Surrogate-model predictions

Formula & Space group & System & Theory & Remark & Result \\
\hline
monoclinic ZrO2 & - & Mn_i-Y_Zr pair & estimated HSE06 & shallow levels aren't counted & charge-state transition level (1-/0) referenced to the VBM 3.7 eV \\
wurtzite AlN & P63mc & Sn on Al's site next to a vacancy of Al & ML-estimated HSE06 & - & binding energy (neutral pair from neutral constituents, positive if bound) 3.72 eV \\
α-quartz GeO2 & - & diffusion of interstitial P, 1+ charge state & ML-estimated HSE06 & - & migration barrier 1.24 eV \\
Si & - & Na_i-Co_i pair & ML-predicted HSE06 & - & binding energy (neutral pair from neutral constituents, positive if bound) 0.23 eV \\
GaP & - & diffusion of interstitial Hf, neutral charge state & estimated r²SCAN & - & migration barrier 1.55 eV \\
InGaZnO4 & P2/m & Sn_Ga-Nb_Ga pair, ordered alloy structure & ML-predicted HSE06 & - & binding energy ((Nb_Ga–Sn_Ga)^{2+} from Nb_Ga^{2+} + Sn_Ga^{1+} + e⁻, positive if bound) -0.52 eV \\
h-BN & - & Ta_B-Ta_B pair & ML-estimated HSE06 & - & binding energy ((Ta_B–Ta_B)^{4+} from Ta_B^{2+} + Ta_B^{2+}, positive if bound) -1.94 eV \\
wurtzite GaN & P63mc & Al on Ga's site next to Ga on N's site & ML-estimated HSE06 & - & binding energy ((Al_Ga–Ga_N)^{1-} from Al_Ga^{0} + Ga_N^{1-}, positive if bound) -0.09 eV \\
HfSiO4 & I41/amd & As on O's site next to Sc on Si's site & surrogate HSE06 & shallow levels aren't counted & charge-state transition level (0/1+) referenced to the VBM 2.49 eV \\
quartz (SiO2) & P3221 & N_i-F_O pair & estimated HSE06 & - & binding energy ((F_O–N_i)^{1+} from F_O^{1+} + N_i^{0}, positive if bound) 1.12 eV \\
beta-Ga2O3 & - & F_i-C_O pair & surrogate HSE06 & shallow levels aren't counted & charge-state transition level (1+/3+) referenced to the VBM 2.48 eV \\
alpha-Al2O3 & R-3c & Ge on Al's site next to interstitial Ni & estimated HSE06 & shallow levels aren't counted & charge-state transition level (3+/4+) referenced to the VBM 0.21 eV \\
rhombohedral LaAlO3 & - & Nb_La-Ca_Al pair & surrogate HSE06 & shallow levels aren't counted & charge-state transition level (0/1+) referenced to the VBM 3.27 eV \\
bixbyite In2O3 & - & diffusion of interstitial Sn, 2+ charge state & estimated r²SCAN & - & migration barrier 1.38 eV \\
2H-MoS2 & P63/mmc & Re_Mo-Ni_Mo pair & ML-estimated HSE06 & shallow levels aren't counted & charge-state transition level (2-/1-) referenced to the VBM 1.11 eV \\
cubic Sc2O3 & - & N_i-Cr_i pair & ML-HSE06 & - & binding energy ((Cr_i–N_i)^{1+} from Cr_i^{2+} + N_i^{1-}, positive if bound) 1.8 eV \\
zinc-blende GaAs & F-43m & Ga on As's site next to interstitial F & ML-estimated HSE06 & - & binding energy ((Ga_As–F_i)^{3-} from Ga_As^{2-} + F_i^{1-}, positive if bound) -0.44 eV \\
cassiterite (SnO2) & - & Co_i-Be_Sn pair & ML-HSE06 & shallow levels aren't counted & charge-state transition level (0/1+) referenced to the VBM 1.67 eV \\
InP & - & Na_i-V_In pair & ML-HSE06 & shallow levels aren't counted & charge-state transition level (1-/0) referenced to the VBM 0.3 eV \\
CuAu-type InGaAs2 & - & F_As-F_As pair, ordered alloy structure & ML-estimated HSE06 & - & binding energy ((F_As–F_As)^{2+} from F_As^{0} + F_As^{2+}, positive if bound) 1.07 eV \\
zinc-blende BAs & - & diffusion of interstitial Ge, neutral charge state & ML-r²SCAN & - & migration barrier 1.28 eV \\
Cu2O & Pn-3m & Hf on Cu's site next to Zn on Cu's site & surrogate HSE06 & - & binding energy ((Hf_Cu–Zn_Cu)^{1+} from Hf_Cu^{1+} + Zn_Cu^{0}, positive if bound) 0.32 eV \\
ZnSe & - & Mn_i-As_Se pair & ML-estimated HSE06 & shallow levels aren't counted & charge-state transition level (1+/2+) referenced to the VBM 0.55 eV \\
4H-SiC & P63mc & Ga on Si's site next to Pd on C's site & ML-HSE06 & - & binding energy ((Ga_Si–Pd_C)^{1+} from Ga_Si^{1-} + Pd_C^{2+}, positive if bound) 1.67 eV \\
HfZrO4 & Pc & O_i-Li_Hf pair, ordered alloy structure & surrogate HSE06 & shallow levels aren't counted & charge-state transition level (5-/3-) under the CBM 2.76 eV \\
fluorite CaF2 & - & Cu_Ca-Cd_Ca pair & ML-HSE06 & - & binding energy ((Cd_Ca–Cu_Ca)^{3+} from Cd_Ca^{2+} + Cu_Ca^{1+}, positive if bound) -0.1 eV \\
sinoite (Si2N2O) & - & S_O-Al_Si pair & surrogate HSE06 & - & binding energy ((Al_Si–S_O)^{1+} from Al_Si^{0} + S_O^{1+}, positive if bound) 1.72 eV \\
fluorite-type CoSi2 & - & vacancy-assisted diffusion of substitutional Mg on Si sites & ML-predicted r²SCAN & - & migration barrier 1.89 eV \\
ordered zinc-blende SiGe & - & diffusion of interstitial Be, neutral charge state & ML-predicted r²SCAN & - & migration barrier 0.64 eV \\
bulk 2H-WSe2 & - & diffusion of interstitial Pd, 1+ charge state & ML-estimated r²SCAN & - & migration barrier 0.86 eV \\
anatase TiO2 & - & V_Ti-Zn_Ti pair & surrogate HSE06 & - & binding energy ((Zn_Ti–V_Ti)^{1+} from Zn_Ti^{1+} + V_Ti^{0}, positive if bound) 1.02 eV \\
MgO & - & vacancy-assisted diffusion of substitutional Na on Mg sites, 3- charge state & ML-estimated r²SCAN & - & migration barrier 2.02 eV \\